Surrogate-model predictions

Calculations on I-4 Cu2ZnGeTe4(100) on Fm-3m MgO(100) with surrogate r2SCAN+rVV10 yield a work of separation of 0.2 J/m2.